According to ML-r2SCAN, without spin-orbit coupling, over all directions, Zr(CN2)2 (Pbcn) has a conduction-band effective mass of 1.24 m_0.

At the ML model of the study of a defect (r2SCAN+rVV10, against HSE06's band edges) level, an erbium substitutional on silver in monoclinic YAg3P2S8 (C2/c) (remark: further charges may be stable) shows an E_f(defect) at E_F = (E_V + E_C)/2 for the most favorable chemical potentials of 2.41 eV.

According to ML-HSE06 hybrid DFT, rhombohedral Mn10V3Cu3Se15S (R3m) has an optical permittivity ε_opt of 6.84.

According to ML-r2SCAN meta-GGA, Hf15Po2O (P-1) has a formation enthalpy of -0.37 eV/atom.

At the ML-r2SCAN+rVV10 level, amorphous 61.2In2O3–27.6ZnO–11.2Al2O3 (mol%) (remark: a learned potential made the glass) shows a density (d) of 6.31 g/cm3.

At the ML-r2SCAN meta-GGA level, triclinic Li8GaPd4HSi6BO26F (P1) shows a high-frequency dielectric constant ε_∞ (r2SCAN) of 3.75.

At the ML-r2SCAN+rVV10 with HSE06 band edges level, Sb(0001) on a SrO(001) (rock salt type) substrate shows an n-type barrier height of 3.51 eV.

At the ML-r2SCAN meta-GGA level, the (111) surface of Ba10Sb2S7 (Cmc21) shows an IP of 2.82 eV.